Surrogate-model predictions

Crystal & Theory & Remark & W_sep [J/m²] \\
\hline
tetragonal IrO2(100)/cubic Ir(110) interface & ML-r²SCAN+rVV10 & - & 3.26 \\
orthorhombic Y3Ge5(001)/hexagonal WN(0001) interface & ML-r²SCAN+rVV10 & - & 3.76 \\
cubic Ac(111)/cubic TiRe(111) interface & ML-r²SCAN+rVV10 & - & 3.31 \\
cubic HoHg(111)/cubic CdF2(111) interface & ML-r²SCAN+rVV10 & this method failed a lab check: work of separation & 2.82 \\
hexagonal Ti(0001)/cubic MgCu2(111) interface & ML-r²SCAN+rVV10 & - & 4.19 \\
tetragonal MgSiAs2(101)/tetragonal AgInS2(101) interface & ML-r²SCAN+rVV10 & - & 1.08 \\
Pb(001)/Co2Si-structured Ni2Si(210) interface & ML-r²SCAN+rVV10 & this method has passed no lab check, and failed one on pairs that react & 1.68 \\
cubic ZrMo2(111)/tetragonal WSi2(110) interface & ML-r²SCAN+rVV10 & - & 4.84 \\
cubic ZnSe(110)/rhombohedral CaSnF6(01-12) interface & ML-r²SCAN+rVV10 & - & 0.48 \\
I41/amd YSi2(001) on I4/mmm HfH2(101) & ML-r²SCAN+rVV10 & - & 2.3 \\
cubic TiRe(111)/cubic PrH2(110) interface & ML-r²SCAN+rVV10 & - & 2.91 \\
tetragonal CuAl2(110)/rhombohedral B(10-11) interface & ML-r²SCAN+rVV10 & this method failed a lab check: work of separation & 3.08 \\
TaN(10-10) [P-62m]/tetragonal BaAu2O4(110) interface & ML-r²SCAN+rVV10 & this method failed a lab check: work of separation & 3.96 \\
cubic ThN(100)/tetragonal VNi3(001) interface & ML-r²SCAN+rVV10 & - & 3.53 \\
hexagonal NbGe2(0001)/rhombohedral MgTiO3(01-12) interface & ML-r²SCAN+rVV10 & this method failed a lab check: work of separation & 1.29 \\
orthorhombic Y3Ge5(001)/tetragonal BaNb7O9(001) interface & ML-r²SCAN+rVV10 & - & 1.16 \\